Formula	Space group	Case	Functional	Remark	Result
Ca0.5Pb0.5TiO3/NaTaO3 heterostructure, coherently strained to (001)-oriented SrTiO3	-	-	an ML model of a dielectric-dependent hybrid with spin–orbit coupling	this method failed a lab check	hole barrier from the first layer into the second 1.67 eV
Ca-Pd compound Ca2Pd3	No. 166	(0001) surface plane	ML-r²SCAN	-	work function 2.44 eV
Ba3Mg4GaSbAu6	No. 187	-	ML-r²SCAN	-	shear modulus 19.3 GPa
Ba-Mg-In compound BaMg5In2	No. 71	-	ML-r²SCAN	-	shear modulus 23.1 GPa
Pm-3m PrMg(110) on P42/mnm ZnSb2O6(100)	-	-	ML-r2SCAN+rVV10 with HSE06 band edges	this method failed a lab check; 4f levels left out	electron barrier -0.69 eV
BaSi2NiPt2	No. 191	-	ML-r²SCAN	-	predicted band gap 0.00 eV
glassy (SiO2)0.663(Na2O)0.12(B2O3)0.084(TiO2)0.133	-	-	ML-r2SCAN+rVV10	a learned potential made the glass	density 2.37 g/cm³
Ti(10-10) deposited on Ti(0001)	-	-	ML-r2SCAN+rVV10	this method failed a lab check	work of separation 4.41 J/m²
C10H11NO4S	No. 2	-	ML-r2SCAN+rVV10	-	energy of formation -0.29 eV per atom
glassy Sb31Se42S27	-	-	ML-r2SCAN with HSE06's shift	a learned potential made the glass; this method failed a lab check	predicted Tauc gap 1.34 eV
Tm-Cu-Al compound TmCu4Al8	No. 139	(110) surface plane	ML-r²SCAN	-	work function 4.10 eV
PrAlO3 (praseodymium aluminum oxide)	No. 161	-	ML-HSE	4f levels left out	predicted band gap 5.67 eV